Estimates, from a fitted model

Columns: ML-estimated low-frequency dielectric constant; ML-estimated band gap [eV]
Si4Ag2O9: 6.6 4.4
TbFe3CoP2O11: 11 2.0
HfS4Ti: 71 1.0
zirconium titanium oxide (ZrTi2O6) (C2/m, monoclinic): 42 3.4
FeZrB2O6: 11 2.9
lanthanum gallium cobalt oxide (La2GaCoO6): 22 1.7
erbium ultraphosphate (ErP5O14) (P21/c, monoclinic): 5.8 7.6
MgSiC6N6O6: 3.8 6.0
Fe2DyFO4: 19 2.0
GaInZn2C4S11: 7.7 2.9
LaCrO2.74N0.26: 24 2.2
CoMoWO6: 19 1.7
calcium copper manganese oxide (Ca0.62Cu0.38MnO3): 17 1.1
Be0.1Zn0.9Te: 10 2.5
holmium arsenide (HoAs5): 19 0.50
Co2F6Ni: 5.5 5.2
Cd0.49Si0.51Te: 15 1.3
BiCaBrO2: 14 3.4
lutetium gadolinium vanadium oxide (Lu0.9Gd0.1VO4): 11 3.7
Pr2MnCoO6: 18 1.2
potassium samarium tantalum oxide (KSmTa2O7): 41 3.9
scandium(III) bromide (ScBr3) (R-3, rhombohedral): 7.4 3.9
strontium calcium oxide (Sr0.95Ca0.05O): 15 5.7
scandium(III) hydride (ScH3): 19 2.4
LiZnTiO4: 15 3.5
holmium aluminum sulfide (HoAlS3): 15 3.1
BCoLiO8P2: 6.9 4.4
SmSb3C3NClO13: 11 3.9
BaCaHf2O6: 34 5.6
MgPt0.2Ir0.8Nb2O8: 18 1.5
Nb2RbSbO8: 23 3.6
Rb2NaBiMo3O12: 11 3.1